Estimated by a model fitted to DFT

compound	theory	remark	result
Pnma NiGe (101) deposited on P2_1/c LaTaO4 (100)	ML-r²SCAN+rVV10	this method failed a lab check: work of separation	interface separation energy 1.02 J/m^2
C2/m NbTe2 (10-1) deposited on Pnnm CuSe2 (010)	ML-r²SCAN+rVV10	-	interface separation energy 0.37 J/m^2
Ni (111)/andalusite-type Al2SiO5 (101) interface	ML-r²SCAN+rVV10	this method failed a lab check: a work of adhesion's change between two substrates	work of interfacial separation per unit area 0.97 J/m^2
Pm-3n Nb3Pt (110) deposited on Fm-3m Cu (100)	ML-r²SCAN+rVV10	-	interface separation energy 3.68 J/m^2